Estimates for ideal, clean interfaces

{"formula": "LaCd(110)/CaHCl(001) junction", "xc": "surrogate r²SCAN+rVV10", "remark": "this method failed a lab check: work of separation", "ideal work of separation [J/m2]": 0.45}
{"formula": "Pm-3m YbHg(110) on Fm-3m VN(100)", "xc": "surrogate r²SCAN+rVV10", "ideal work of separation [J/m2]": 1.71}
{"formula": "PtGe(101)/Ni2B(110) junction", "xc": "surrogate r²SCAN+rVV10", "ideal work of separation [J/m2]": 3.69}
{"formula": "Nb2AlC(0001)/PrMg(111) junction", "xc": "surrogate r²SCAN+rVV10", "ideal work of separation [J/m2]": 2.89}
{"formula": "MnSb(10-10)/Ta2B(001) junction", "xc": "surrogate r²SCAN+rVV10", "ideal work of separation [J/m2]": 3.09}
{"formula": "BiPO4(10-10)/CaZn2As2(0001) junction", "xc": "surrogate r²SCAN+rVV10", "ideal work of separation [J/m2]": 0.53}
{"formula": "FeAl6(100)/cubic CdSe(110) junction", "xc": "surrogate r²SCAN+rVV10", "remark": "this method failed a lab check: work of separation", "ideal work of separation [J/m2]": 1.1}
{"formula": "VN(100)/Ag2SeO4(011) junction", "xc": "surrogate r²SCAN+rVV10", "remark": "this method failed a lab check: work of separation", "ideal work of separation [J/m2]": 1.03}
{"formula": "Ti2O3(11-20)/TaMoN(001) junction", "xc": "surrogate r²SCAN+rVV10", "ideal work of separation [J/m2]": 2.07}
{"formula": "P63/mmc BN(0001) on P4/nmm PrOBr(001)", "xc": "surrogate r²SCAN+rVV10", "ideal work of separation [J/m2]": 0.26}
{"formula": "NiSi2(110)/tetragonal MoO2(101) junction", "xc": "surrogate r²SCAN+rVV10", "ideal work of separation [J/m2]": 1.79}
{"formula": "I4/mcm Nb5Si3(110) on Fm-3m Ag(111)", "xc": "surrogate r²SCAN+rVV10", "ideal work of separation [J/m2]": 2.71}
{"formula": "AlB2-type YSi2(11-20)/Rb2SnCl6(111) junction", "xc": "surrogate r²SCAN+rVV10", "remark": "this method failed a lab check: work of separation", "ideal work of separation [J/m2]": 0.56}
{"formula": "interface between Be(0001) and C40-type VSi2(0001)", "xc": "surrogate r²SCAN+rVV10", "remark": "this method has passed no lab check, and failed one on pairs that react", "ideal work of separation [J/m2]": 2.89}
{"formula": "PdTe(10-10)/PdCoO2(01-12) junction", "xc": "surrogate r²SCAN+rVV10", "ideal work of separation [J/m2]": 0.96}
{"formula": "Fm-3m Al(100) on P63cm YInO3(10-10)", "xc": "surrogate r²SCAN+rVV10", "remark": "this method failed a lab check: work of separation", "ideal work of separation [J/m2]": 1.73}
{"formula": "K2MgH4(001)/AlP(100) junction", "xc": "surrogate r²SCAN+rVV10", "ideal work of separation [J/m2]": 1}
{"formula": "interface between Os(0001) and Mn5Si3-type Ti5Si3(10−10)", "xc": "surrogate r²SCAN+rVV10", "remark": "this method has passed no lab check, and failed one on pairs that react", "ideal work of separation [J/m2]": 5.52}
{"formula": "InSbS3(001)/SnO(001) junction", "xc": "surrogate r²SCAN+rVV10", "ideal work of separation [J/m2]": 0.27}
{"formula": "P63/mmc PtSn(10-11) on R-3m La2GeI2(0001)", "xc": "surrogate r²SCAN+rVV10", "remark": "this method failed a lab check: work of separation", "ideal work of separation [J/m2]": 0.51}
{"formula": "ZnAl2O4(100)/Ca2ZnN2(001) junction", "xc": "surrogate r²SCAN+rVV10", "ideal work of separation [J/m2]": 1.64}
{"formula": "Fm-3m NbN(100) on I4/mmm Ba3In2O6(001)", "xc": "surrogate r²SCAN+rVV10", "remark": "this method failed a lab check: work of separation", "ideal work of separation [J/m2]": 1.36}
{"formula": "Au2O3(010)/TaON(111) junction", "xc": "surrogate r²SCAN+rVV10", "ideal work of separation [J/m2]": 1.89}
{"formula": "interface between CuAu(101) and fluorite-type ThO2(110)", "xc": "surrogate r²SCAN+rVV10", "remark": "this method failed a lab check: a work of adhesion's change between two substrates", "ideal work of separation [J/m2]": 0.98}
{"formula": "TaNi3(001)/hexagonal CdS(10-10) junction", "xc": "surrogate r²SCAN+rVV10", "remark": "this method failed a lab check: work of separation", "ideal work of separation [J/m2]": 1.79}
{"formula": "Ti3AlC2(0001)/CuAlSe2(110) junction", "xc": "surrogate r²SCAN+rVV10", "remark": "this method failed a lab check: work of separation", "ideal work of separation [J/m2]": 2.66}
{"formula": "Co2Si(100)/LaMg(100) junction", "xc": "surrogate r²SCAN+rVV10", "ideal work of separation [J/m2]": 3.8}
{"formula": "FeAl6(111)/Cr(110) junction", "xc": "surrogate r²SCAN+rVV10", "ideal work of separation [J/m2]": 3.83}
{"formula": "Li2S(111)/AlP(111)A junction", "xc": "surrogate r²SCAN+rVV10", "ideal work of separation [J/m2]": 1.04}
{"formula": "TlBiTe2(10-14)/HfSe3(001) junction", "xc": "surrogate r²SCAN+rVV10", "ideal work of separation [J/m2]": 0.35}
{"formula": "R32 Ni3Se2(10-11) on Fm-3m LaSe(100)", "xc": "surrogate r²SCAN+rVV10", "ideal work of separation [J/m2]": 1.69}
{"formula": "AlB2-type YSi2(11-20)/Ag(100) junction", "xc": "surrogate r²SCAN+rVV10", "ideal work of separation [J/m2]": 1.65}